Estimated by a model fitted to DFT

surrogate r2SCAN+rVV10 run on Pnma GdScO3(110) on P63mc AlN(11-20) finished: interfacial work of separation = 2.66 J/m^2
surrogate r2SCAN+rVV10 run on tetragonal Fe2B(101) covered by L12 Ni3Si(100) finished: interfacial work of separation = 4.71 J/m^2
surrogate r2SCAN+rVV10 run on I4/mmm Y2BiO2(001) on I4/mmm Mn3Ga(001) finished: interfacial work of separation = 2.6 J/m^2
surrogate r2SCAN+rVV10 run on rhombohedral KTbS2(0001) covered by B3 BeTe(111)B finished: interfacial work of separation = 0.55 J/m^2